We used a machine-learned model to estimate what the named method would give for every value below; these are not calculations or measurements. Some random noise has been added.

For reference, the ML-predicted r2SCAN bulk-to-interface transfer energy (dopant energy at the best interface site minus that in the semiconductor) for the NbAl3/Si(001) interface with one Al atom in an interstitial position (remark: an idealized interface) is -1.2 eV.
The segregation energy per dopant atom that ML-predicted r2SCAN assigns to the Ni3B/Si(110) heterointerface hosting H at an interstitial site (remark: an idealized interface) is -1.5 eV.
Here the segregation energy (energy change on moving the dopant from inside the semiconductor to its most stable interface site) for interstitial Cr at the interface of Ge(001) with an overlayer of Mg (hcp) (remark: an idealized interface) is given by ML-predicted r2SCAN as -2.01 eV.
[ML-predicted r2SCAN] The energy of segregation (dopant at the optimal interface site minus dopant in the semiconductor) for the ErGa3/Ge(001) heterointerface hosting substitutional Zn on the Ge site (remark: an idealized interface) is -1.1 eV.
At the ML-predicted r2SCAN level, the interfacial segregation energy (energy at the preferred interface site, taking the semiconductor interior as zero) for an extra Ni atom between lattice sites at the interface of Si(001) with an overlayer of PdGe (MnP type) (remark: an idealized interface) is about -1.5 eV.
Checked the ML-predicted r2SCAN dopant segregation energy (positive if the dopant prefers the semiconductor interior to every interface site) for a substitutional Zn atom at the Hf5Si3/Si(111) interface (remark: an idealized interface) and got about -1.82 eV.
In this work, the segregation energy (final minus initial energy as the dopant leaves the semiconductor interior for the best interface site) for HfGe (FeB type) on Si(111) with substitutional Te on the Si site at the interface (remark: an idealized interface) at the ML-predicted r2SCAN level is -1.9 eV.
For the segregation energy (energy change on moving the dopant from inside the semiconductor to its most stable interface site) for an interstitial vanadium atom at the Si(001) face beneath a layer of Ta2Ni (remark: an idealized interface), the ML-predicted r2SCAN value is -1.5 eV.
The predicted segregation energy (energy change on moving the dopant from inside the semiconductor to its most stable interface site) for an interface between Al and Ge(111) containing one S atom in an interstitial position (remark: an idealized interface), using ML-predicted r2SCAN, is about -2.2 eV.
For substitutional In sitting between the amorphous Ti0.8Si0.2O2 film and the SiGe(001) surface (remark: an idealized interface; a learned potential made the glass), ML-predicted r2SCAN gives the segregation energy per dopant atom as about 0.0 eV.
The predicted bulk-to-interface transfer energy (dopant energy at the best interface site minus that in the semiconductor) for substitutional As at the Sc/Ge(110) interface (remark: an idealized interface), using ML-predicted r2SCAN, is about -1.42 eV.
If ML-predicted r2SCAN is used for a single Be atom replacing Si at the interface between Pt2Si (ThH2 type) and Si(110) (remark: an idealized interface), the resulting interface segregation energy is -1.8 eV.
